Estimated by a model fitted to DFT

crystal & functional & remark & ideal work of separation [J m-2] \\
\hline
I4/mmm titanium trialuminide (001)/I4/mcm dimolybdenum boride (001) interface & ML-estimated r²SCAN+rVV10 & - & 5.07 \\
Pnma Ni2Si(101) on R-3m Sb2Te3(0001) & ML-estimated r²SCAN+rVV10 & this method failed a lab check: work of separation & 1.28 \\
Pnma SrSnO3(010) on Fm-3m BaO(100) & ML-estimated r²SCAN+rVV10 & - & 2.69 \\
P-3m1 CaZn2As2(10-11)/P-3m1 BaMg2As2(0001) interface & ML-estimated r²SCAN+rVV10 & - & 0.87 \\